Estimates only: a machine-learned model predicted what each named method would give, and no value below is a calculation or measurement. Some random noise has been added.

When the palladium(111)/disilicon dinitride oxide (110) interface after the addition of 9.9e14 atoms/cm² of O (remark: this method failed its lab check) is treated with ML-r2SCAN+rVV10, the separation energy per unit area (after relaxation, impurity kept on the side that minimizes the energy) is 2.2 J m⁻².
For the interfacial work of separation for iridium(001) deposited over Cr impurities at 7.4e14 cm⁻² on rutile-structured titanium dioxide (100) (remark: this method failed a lab check: a work of adhesion's change between two substrates), the ML-r2SCAN+rVV10 value is about 2.6 J m⁻².
The short answer is that the ML-r2SCAN meta-GGA relaxed work of separation (cost per unit area of detaching the film, with the impurity on the more favourable face) for rhodium(001)/aluminum fluoride (10-10) with C at an areal density of 2.5 nm^-2 between film and substrate (remark: not checked against measurements) is 0.1 J m⁻².
We report the ML-r2SCAN meta-GGA separation energy per unit area (after relaxation, impurity kept on the side that minimizes the energy) for an overlayer of ruthenium aluminide (110) on yttrium diboride (10-11) with an amount of F equivalent to 0.38 ML at the buried interface (remark: not checked against measurements) as about 0.90 J m⁻².
When antimony(0001) on zinc oxide (10-10) with 1.83 ML of Cr trapped beneath the film (remark: this method failed a lab check: a work of adhesion's change between two substrates) is treated with ML-r2SCAN+rVV10, the relaxed separation work is 1.5 J m⁻².
Question: For ruthenium dioxide (101) covered first with an amount of Si equivalent to 0.60 ML and then with ruthenium(0001) (remark: not checked against measurements), what is the relaxed separation work (lower of the values for leaving the impurity on the film or on the substrate) in ML-r2SCAN meta-GGA? Answer: 3.01 J m⁻².
This section concerns an overlayer of chromium(110) on Zr-terminated zirconium tin carbide (0001) with H at a dose of 1.3e15 cm^-2 at the buried interface (remark: not checked against measurements), whose work of separation (relaxed separated slabs minus the joined interface, per unit area, with the impurity on its preferred side) in ML-r2SCAN meta-GGA is about 3.07 J m⁻².
In the ML-r2SCAN meta-GGA description of sodium oxide (111) covered first with 1.2e15 atoms/cm² of C and then with thallium(0001) (remark: not checked against measurements), the interfacial work of separation is 0.2 J m⁻².
The ML-r2SCAN+rVV10 data give the relaxed work of adhesion for the aluminum(111)/Hf-terminated hafnium diboride (0001) junction incorporating an amount of N equivalent to 2/3 ML (remark: this method has passed no lab check, and failed one on pairs that react) as 2.60 J m⁻².
With ML-r2SCAN+rVV10, the relaxed work of separation (impurity left on the energetically preferred surface) for the CuAu(101)/Zr-terminated zirconium diboride (0001) boundary decorated with 7.7 C atoms per square nanometre (remark: this method has passed no lab check, and failed one on pairs that react) is 2.7 J m⁻².
For a system consisting of the thallium(0001)/magnesium diboride (10-11) junction incorporating 12.4 atoms of P per square nanometre (remark: not checked against measurements), the ML-r2SCAN meta-GGA relaxed work of adhesion is 0.7 J m⁻².
